formula & symmetry & method & electronic zero-frequency reflectivity R(0) \\
\hline
LiTiIrSi & F-43m & ML-hybrid DFT (HSE06) & 0.35 \\
Ca$_{3}$GeO & Pnma & ML-DFT (r2SCAN) & 0.32 \\
SiH$_{16}$PtC$_{8}$Br$_{8}$ & I4/mcm & ML-hybrid DFT (HSE06) & 0.08 \\
Ag$_{2}$CdGeSe$_{2}$S$_{2}$ & C2 & ML-DFT (r2SCAN) & 0.21 \\